{"formula": "delafossite PtCoO₂(0001) on a trigonal Nd₂O₂S(0001) substrate", "xc": "ML-r2SCAN+rVV10", "remark": "this method failed a lab check", "W_sep [J/m2]": 2.6}
{"formula": "Im-3m Ra(110) on P-4m2 Ga2AsP(001) [zincblende (100)]", "xc": "ML-r2SCAN+rVV10", "remark": "this method failed a lab check", "W_sep [J/m2]": 1.6}
{"formula": "cubic YSe(100) on a hexagonal WC(101̄0) substrate", "xc": "ML-r2SCAN+rVV10", "remark": "this method failed a lab check", "W_sep [J/m2]": 2.7}
{"formula": "cubic BaS(100) on a hexagonal MoSe₂(0001) substrate", "xc": "ML-r2SCAN+rVV10", "remark": "this method failed a lab check", "W_sep [J/m2]": 0.4}